Compound & Space group & Method & Elastic constant (C44) [GPa] \\
\hline
ZrAl$_{4}$Ba$_{2}$ & P4$_{2}$/mnm, no. 136 & ML-DFT-r2SCAN & 27 \\
La$_{3}$SiPt$_{5}$ & Pmc2$_{1}$, no. 26 & ML-DFT-r2SCAN & 29 \\
Ca$_{3}$MgCo$_{2}$ & Cmmm, no. 65 & ML-DFT-r2SCAN & 23 \\
HfTa$_{2}$Te$_{4}$ & C2/m, no. 12 & ML-DFT-r2SCAN & 56 \\